# Surrogate-model predictions for real and hypothetical materials

Ta₄MnSnO₁₂ (Pm, No. 6) / ML-DFT-r2SCAN / lead of parallel spins over the best other order: -6 meV per magnetic atom
LiIn₈CoSe₄ (Pm3̄m, No. 221) / ML-r2SCAN+rVV10 / lead of parallel spins over the best other order: -2 meV per magnetic atom
Cu₂BeTi₂Ta₂O₁₂ (Pnn2, No. 34) / ML-r2SCAN+U / lead of parallel spins over the best other order: -4 meV per magnetic atom
Al₁₁ZrCo₇W₁₆ (P3, No. 143) / ML-DFT-r2SCAN / lead of parallel spins over the best other order: -3 meV per magnetic atom